These calculated values have been blurred a little, so none is exact

crystal  system  theory  transition level for +1/0 relative to the VBM [eV]
hexagonal GaN  substitutional Mn on the Ga site in the first coordination shell of B substituting for Ga  approximate HSE06  0.99